amorphous Si0.65B0.14La0.12Ti0.09O1.87 / ML-r²SCAN with HSE06's shift (remark: a learned potential made the glass; this method failed a lab check) / predicted Tauc optical gap: 4.89 eV
amorphous As31Sb4Te65 / ML-r²SCAN+D3 (remark: a learned potential made the glass) / formation energy per atom (ΔEf): 0.11 eV atom⁻¹
V-Ta-Ga compound VTa2Ga4 [I4/mmm, No. 139] / ML-r²SCAN / bulk modulus K: 158 GPa
CaAg2Te2 (calcium silver telluride) [P-3m1, No. 164], Ag vacancy defect (VAg) / ML-HSE06 (remark: further charges may be stable) / (0/-1) level relative to the valence band maximum: 0.02 eV
PtGe on AlGaAs2(110) / ML-r²SCAN / interfacial energy: 0.64 J/m2
Pd3B/ZnS(001) contact / ML-r²SCAN / interfacial energy: 1.03 J/m2
EuSi2/AlGaN2(000-1) contact / ML-r²SCAN / interfacial energy: 0.76 J/m2
Pt-Au-Ga compound PtAu3Ga8 [Pm-3m, No. 221], (110) facet / ML-r²SCAN / r2SCAN-calculated hydrogen adsorption energy ΔE_H: -0.06 eV
LaRu2Ge2 (lanthanum ruthenium germanide) [I4/mmm, No. 139], (101) facet / ML-r²SCAN / specific surface energy: 1.89 J/m2
Ba3ZrAl3Ga3O14 [R3, No. 146] / ML-HSE06 / predicted band gap Eg: 5.51 eV
MgGa10Te10S6 [R3m] / ML-r²SCAN / optical dielectric constant calculated with r2SCAN: 7.65
Cs-Ir-Sn compound CsIr4Sn3 [P4/mmm, No. 123], (001) facet / ML-r²SCAN+rVV10 / E_vac − EF: 1.44 eV